Estimates, from a fitted model

Table. ML-estimated Youngs modulus [GPa].
Fe4Pd9 | 170
Ti0.65Ta0.11Mo0.0144V0.2256C | 470
CrN0.2425O0.7275 | 234
Ti4InN3 | 285
Cr3Sb | 168
Ni0.8Cu0.2 | 202
TaEuZr2Se8 | 55
Ti2Ni8C9O | 199